Machine-learning estimates, not calculations

| Compound | Symmetry | System | Functional | Remark | Result |
|---|---|---|---|---|---|
| cubic Y2O3 | Ia-3 | W on Y's site next to a vacancy of O | surrogate HSE06 hybrid DFT | shallow levels aren't counted | donor level (+1/0) below E_c 1.3 eV |
| baddeleyite-type hafnia | - | Mg(Hf)-Mn(i) pair | surrogate HSE06 hybrid DFT | shallow levels aren't counted | double acceptor level (-1/-2) above E_v 4.13 eV |
| HfZrO4 | Pc | C on Hf's site next to Ta on Hf's site, an ordered alloy | ML-HSE06 hybrid DFT | - | E_bind (neutral pair from neutral constituents, energy released on pairing) 0.82 eV |
| IGZO (InGaZnO4) | P2/m | B(In)-Cd(In) pair, ordered alloy phase | surrogate HSE06 hybrid DFT | shallow levels aren't counted | donor level (+1/0) above E_v 0.42 eV |
| silicon-I | - | Cl(i)-Co(i) pair | surrogate HSE06 hybrid DFT | - | E_bind ((Cl(i)–Co(i))[+1] formed from Cl(i)[0] + Co(i)[+1], energy released on pairing) 0.5 eV |
| wurtzite aluminum nitride | P63mc | Ge(Al)-Na(Al) pair | estimated HSE06 hybrid DFT | - | E_bind ((Ge(Al)–Na(Al))[+2] formed from Ge(Al)[+1] + Na(Al)[+1], energy released on pairing) -0.11 eV |
| molybdenite (molybdenum disulphide) | P63/mmc | Cr(i)-Li(i) pair | surrogate HSE06 hybrid DFT | - | E_bind (neutral pair from neutral constituents, energy released on pairing) 0.21 eV |
| zirconium dioxide (ZrO2) | P21/c | Hf hopping between interstitial positions, monoclinic, net charge 0 | ML-estimated r2SCAN meta-GGA | - | migration barrier 2.45 eV |